Estimates, from a fitted model

ML-estimated mean atomic volume [Å^3]
Cs2NaScBr6 34.3
Sr5IAs3O12 16.24
CuVGe2O6 11.45
Ba₂NiGe₂S₆O [P-42₁m, No. 113] 24.2
IrHSe 15.09
HoCuSi₀.₉P₀.₁ 18.06
Ca3Be5.4Mn0.6B5O16F 9.96
K₃HfH₂SO₅F₅ 14.39
GdH₅S₂O₈ 10.71
LiP₂H₆C₃Br 13.25
Hf2OB 12.80
H₉SiC₅Br₃N [Pnma, No. 62] 13.95
PrCuGa 20.7
Cr2TlSe2 21.4
B₁₀Ba₆S₂₁ 21.9
Ba₅Y₈Zn₄O₂₁ 14.22